Estimates, from a fitted model

Columns: ML-estimated thermal conductivity λ [W/(m K)]; ML-estimated Young's modulus [gigapascals]; ML-estimated bulk modulus [GPa]
Ca3In2As4, 1.9 72 49.9
TlTm2LaS6, 1.0 72 60
Sc0.8Sm1.2O3, 2.4 210 168
Nb2EuSe6, 1.4 57 52
ZrPdSi, 8 242 171
Zn4Fe2SeS6, 2.4 75 61
Li2YGdF8, 3.7 88 79
SmSc0.99Al0.01O3, 2.8 222 176
Ho2Tm2Lu2Si6O21 (C2/m, No. 12), 4.3 181 160
HgBiSe2Br, 0.46 33.4 29.5
TiSiS3, 3.5 62 40.3
HfIrC (F-43m), 12 298 275
ZnMgSe2, 5.0 57 57
Cu0.6375Na0.1125Ag0.2InTe2, 1.3 41.1 35.1
Te2Hg2GeO2, 0.75 36.2 36.5
CrCoAs, 3.6 177 145
Nd6Ti2S7O6, 1.6 118 93
Rb3AlP2, 1.1 23.1 20.4
SeS3, 2.0 17.9 10.5
ZnCrO2, 6.0 155 142
CuCr0.86Sn1.14S4, 1.3 85 76
Sr7Ag44As23, 5.5 63 68
NbSn, 10 170 123
CsBiSO, 0.71 29.5 23.2